# Predictions of a model fitted to DFT for materials that may not exist

Compound; Space group; Theory; Result
orthorhombic Y2Au2Si3; Cmcm; ML-DFT (r2SCAN); permittivity at 633 nm (ε1) 5.1
RbNaTlBi; R3m; ML-DFT (r2SCAN); largest shear thickness coupling k2 0.8 %